Machine-learning estimates, not calculations

Calculations on P63/mmc Zn(0001) on P42/mnm IrO2(110) with ML-r²SCAN+rVV10 yield a work of separation of 2.1 J/m².
Calculations on a film of hexagonal Hf(10-10) on tetragonal MnF₂(110) with ML-r²SCAN+rVV10 (remark: this method failed a lab check: work of separation) yield a work of separation of 2.7 J/m².
Calculations on a film of cubic CoSi(110) on fcc Pt(111) with ML-r²SCAN+rVV10 yield a work of separation of 4.1 J/m².
With ML-r²SCAN+rVV10, we obtain for a film of hexagonal ScB₂(0001) on orthorhombic PbO(100) (remark: this method failed a lab check: work of separation) a work of separation of 0.8 J/m².
With ML-r²SCAN+rVV10, we obtain for a film of cubic LaPd₃(100) on tetragonal Ta₂B(001) a work of separation of 4.9 J/m².
With ML-r²SCAN+rVV10, we obtain for a film of orthorhombic RuB₂(001) on fcc Pd(111) a work of separation of 4.4 J/m².
With ML-r²SCAN+rVV10, we obtain for F-43m GaP(100) on C2/c BiO2(100) a work of separation of 3.9 J/m².
With ML-r²SCAN+rVV10, we obtain for P6/mmm TaB2(10-11) on Pbca ZnSb(010) (remark: this method failed a lab check: work of separation) a work of separation of 1.3 J/m².
With ML-r²SCAN+rVV10, we obtain for a film of bcc Na(100) on tetragonal Sn(110) a work of separation of 1.1 J/m².
Calculations on a film of cubic LuNiSb(110) on cubic Cs₂GeF₆(110) with ML-r²SCAN+rVV10 yield a work of separation of 0.6 J/m².
With ML-r²SCAN+rVV10, we obtain for a film of cubic YN(100) on cubic TlBr(100) a work of separation of 0.4 J/m².
Calculations on a film of B2 HoRh(110) on tetragonal Ir₃Si(101) with ML-r²SCAN+rVV10 yield a work of separation of 4.1 J/m².
With ML-r²SCAN+rVV10, we obtain for Pm-3n Nb3Sn(110) on Pnma Cr3C(010) a work of separation of 5.4 J/m².
With ML-r²SCAN+rVV10, we obtain for a film of 413 MAX phase AlTi₄N₃(0001) on trigonal Ta₂C(10-10) a work of separation of 7.5 J/m².
With ML-r²SCAN+rVV10, we obtain for a film of rhombohedral PtTe(0001) on orthorhombic MgTi₂O₅(001) (remark: this method failed a lab check: work of separation) a work of separation of 0.5 J/m².
Calculations on CoAl(110) on N-ended TaN(0001) (tungsten carbide structure) with ML-r²SCAN+rVV10 (remark: this method has passed no lab check, and failed one on pairs that react) yield a work of separation of 4.1 J/m².